# A fitted model's guesses for materials that may not exist (not simulated directly)

crystal & space group & case & functional & remark & result \\
\hline
Li3Zn2SbO6 & C2/m & Co on Zn's site & ML-DFT-HSE06 & further charges may be stable & (+/0) donor level above the valence band 1.69 eV \\
SrGa2SiN4 & Pmn21 & - & ML-DFT-r2SCAN & - & bulk modulus K 162 GPa \\